Machine-learning estimates, not calculations

| Crystal | Functional | Remark | Result |
|---|---|---|---|
| Fm-3m Co(110) on Cmcm CaAg(001) | surrogate r2SCAN+rVV10 | - | ideal work of separation (W_sep) 2.33 J m-2 |
| Pb(001) on KCl(110) (rock salt structure) | surrogate r2SCAN+rVV10 | this method failed a lab check: a work of adhesion's change between two substrates | separation work 0.28 J m-2 |
| FeB (110) (Pnma)/V5Si3 (100) (I4/mcm) stack | surrogate r2SCAN+rVV10 | - | ideal work of separation (W_sep) 4.67 J m-2 |
| TiSi (110) (Pnma)/Co2B (211) (I4/mcm) stack | surrogate r2SCAN+rVV10 | - | ideal work of separation (W_sep) 3.71 J m-2 |
| C2/m NbTe2(20-1) on Fm-3m ThN(111) | surrogate r2SCAN+rVV10 | - | ideal work of separation (W_sep) 2.45 J m-2 |
| LuNiSb (110) (F-43m)/Si3N4 (10-10) (P31c) stack | surrogate r2SCAN+rVV10 | - | ideal work of separation (W_sep) 2.21 J m-2 |
| 4H SiC(10-10) on Fd-3m ZnRh2O4(111) | surrogate r2SCAN+rVV10 | - | ideal work of separation (W_sep) 3.91 J m-2 |
| Cu2MgSiSe4 (010) (Pmn21)/YOF (0001) (R-3m) stack | surrogate r2SCAN+rVV10 | - | ideal work of separation (W_sep) 0.32 J m-2 |
| Cu2CdGeTe4 (001) (I-42m)/SrTiN2 (001) (P4/nmm) stack | surrogate r2SCAN+rVV10 | - | ideal work of separation (W_sep) 0.61 J m-2 |
| NbP (001) (I41md)/LuPd (110) (Pm-3m) stack | surrogate r2SCAN+rVV10 | - | ideal work of separation (W_sep) 3.45 J m-2 |
| Be2C (111) (Fm-3m)/PbCl2 (001) (Pnma) stack | surrogate r2SCAN+rVV10 | - | ideal work of separation (W_sep) 0.4 J m-2 |
| NbN (100) (Fm-3m)/ScPtSb (100) (F-43m) stack | surrogate r2SCAN+rVV10 | this method failed a lab check: work of separation | ideal work of separation (W_sep) 1.64 J m-2 |
| ZnGa2O4 (110) (Fd-3m)/MgB7 (010) (Imma) stack | surrogate r2SCAN+rVV10 | - | ideal work of separation (W_sep) 3.48 J m-2 |
| PtCoO2 (0001) (R-3m)/GaSb (111)B (F-43m) stack | surrogate r2SCAN+rVV10 | this method failed a lab check: work of separation | ideal work of separation (W_sep) 4.2 J m-2 |
| Si (100) (Fd-3m)/KH (100) (Fm-3m) stack | surrogate r2SCAN+rVV10 | - | ideal work of separation (W_sep) 1.32 J m-2 |
| Mg (10-10) (P63/mmc)/KPrTe2 (10-14) (R-3m) stack | surrogate r2SCAN+rVV10 | this method failed a lab check: work of separation | ideal work of separation (W_sep) 0.53 J m-2 |
| TaIr3 (110) (Pm-3m)/Ru (0001) (P63/mmc) stack | surrogate r2SCAN+rVV10 | - | ideal work of separation (W_sep) 4.99 J m-2 |
| FePd (101) (P4/mmm)/BaMg2Bi2 (0001) (P-3m1) stack | surrogate r2SCAN+rVV10 | this method failed a lab check: work of separation | ideal work of separation (W_sep) 1.61 J m-2 |
| Nb3Si2 (100) (P4/mbm)/PbTe (110) (Fm-3m) stack | surrogate r2SCAN+rVV10 | this method failed a lab check: work of separation | ideal work of separation (W_sep) 1.96 J m-2 |
| Co2FeGa (111) (Fm-3m)/Cr (100) (Im-3m) stack | surrogate r2SCAN+rVV10 | - | ideal work of separation (W_sep) 4.59 J m-2 |
| R-3m PdCoO2(0001) on R-3m Bi2Te2Se(0001) | surrogate r2SCAN+rVV10 | this method failed a lab check: work of separation | ideal work of separation (W_sep) 2.11 J m-2 |
| LiI (111) (Fm-3m)/Sb2TeSe2 (0001) (R3m) stack | surrogate r2SCAN+rVV10 | - | ideal work of separation (W_sep) 0.29 J m-2 |
| I41md NbAs(101) on P63/mmc Tm(0001) | surrogate r2SCAN+rVV10 | - | ideal work of separation (W_sep) 3.78 J m-2 |
| Fe2B (001) (I4/mcm)/TaGe2 (10-10) (P6222) stack | surrogate r2SCAN+rVV10 | - | ideal work of separation (W_sep) 3.64 J m-2 |
| TaGe2 (10-10) (P6222)/BAs (110) (F-43m) stack | surrogate r2SCAN+rVV10 | this method failed a lab check: work of separation | ideal work of separation (W_sep) 2.52 J m-2 |
| TiAl (101) (P4/mmm)/Cu2CdSnS4 (001) (I-42m) stack | surrogate r2SCAN+rVV10 | this method failed a lab check: work of separation | ideal work of separation (W_sep) 1.99 J m-2 |
| P-3m1 Ni2In3(0001) on R-3m KDyS2(10-11) | surrogate r2SCAN+rVV10 | this method failed a lab check: work of separation | ideal work of separation (W_sep) 0.74 J m-2 |
| P63/mmc Ru(0001) on R32 Ni3S2(10-11) | surrogate r2SCAN+rVV10 | - | ideal work of separation (W_sep) 2.92 J m-2 |
| NbAu2 (10-10) (P6/mmm)/ZrSi2 (021) (Cmcm) stack | surrogate r2SCAN+rVV10 | - | ideal work of separation (W_sep) 3.61 J m-2 |
| HfGe2 (010) (Cmcm)/Sb (0001) (R-3m) stack | surrogate r2SCAN+rVV10 | - | ideal work of separation (W_sep) 1.11 J m-2 |
| P42/mnm MoO2(100) on Pm-3m TbHg(100) | surrogate r2SCAN+rVV10 | - | ideal work of separation (W_sep) 3.74 J m-2 |
| RuB2 (001) (Pmmn)/ZrC (100) (Fm-3m) stack | surrogate r2SCAN+rVV10 | - | ideal work of separation (W_sep) 2.44 J m-2 |